These calculated values have been blurred a little, so none is exact.

Here the E_c − ε(1+/0) for a boron dopant on a germanium site (B_Ge) in alpha-quartz GeO2 (P3_121, no. 152) (remark: the host may rearrange around B_Ge(+1)) is given by approximate HSE06 as about 5.00 eV.
Entry for a defect pair of a fluorine dopant on a carbon site and a germanium dopant on a silicon site (F_C–Ge_Si) in 4H-SiC (P6_3mc, no. 186): approximate HSE06 E_c − ε(1+/0) = about 0.10 eV.
Property: E_c − ε(3-/4-); system: a defect pair of a tungsten dopant on a hafnium site and a hafnium-site vacancy (W_Hf–V_Hf) in HfZrO4 (Pc, no. 7, ordered arrangement of the alloy atoms) (remark: W_Hf–v_Hf(-4) may not be converged; W_Hf–v_Hf can rearrange into a lower defect; a level of W_Hf–v_Hf may be missing); approximate HSE06 value: about 1.33 eV.
What does approximate HSE06 give for the E_c − ε(2+/0) of a defect pair of an aluminum dopant on a gallium site and a nitrogen dopant on an oxygen site (Al_Ga–N_O) in InGaZnO4 (P2/m, no. 10, ordered arrangement of the alloy atoms)? 1.84 eV.
In this work, the E_c − ε(1+/0) for a defect pair of an oxygen dopant on a carbon site and a carbon-site vacancy (O_C–V_C) in 3C-SiC (F-43m, no. 216) at the approximate HSE06 level is about 0.6 eV.
